Task: estimate the ML-r2SCAN+rVV10 result for La2Co2Se in P4/mbm.
Answer: sound velocity v_T (shear mode) 2.0 km s⁻¹

Q: What does ML-r2SCAN + spin-orbit coupling give for Rb2O2H2SeF4 in Cmc21?
A: The CB spin splitting is 1 meV.

Q: What does ML-DFT (r2SCAN) give for Mg6CaGe(BO3)6 in R-3?
A: The average acoustic velocity is 5.4 km s⁻¹.

Q: What does ML-DFT (r2SCAN) give for CeV6Si2Ca4 in P6/mmm?
A: The largest intraband plasma frequency is 2.3 eV.

Q: What does ML-DFT (r2SCAN) give for lithium magnesium germanate in Pc?
A: The maximum shear piezoelectric response d_shear is 14 pC/N.

Q: What does ML-DFT (r2SCAN) give for Mg10Zr8BiRu12 in Pm?
A: The interband contribution to ε_2 at 2 eV is 21.

Task: estimate the ML-DFT (r2SCAN) result for Bi2O3(SO4) in P1.
Answer: elastic modulus c13 32 GPa

Task: estimate the ML-r2SCAN+rVV10 result for Pt2SnVTe6 in P21/m.
Answer: largest atomic magnetic moment 2.0 μ_B

Q: What does ML-r2SCAN+rVV10 give for CuInGe2P4 in Pmn21 (at 300 kelvin)?
A: The percentage of the inverse lifetime of heat-carrying phonons due to four-phonon collisions is 11.

Q: What does ML-DFT (r2SCAN) give for LaPtCuIn5 in Imm2?
A: The magnetic moment per atom is 0.00 Bohr magnetons per atom.

Task: estimate the ML-DFT (r2SCAN) result for Ca3Cu2Ge4 in C2/m.
Answer: reflectance at a wavelength of 550 nm 43 %

Task: estimate the ML-DFT (r2SCAN) result for ZnCu11Ni2Ag4Te2Pd6 in I-4m2.
Answer: smallest eigenvalue of the unscreened plasma frequency tensor 3.7 eV